YbSc2N3 [P-3m1, #164]; ML-r2SCAN; average electron effective mass 1.49 mₑ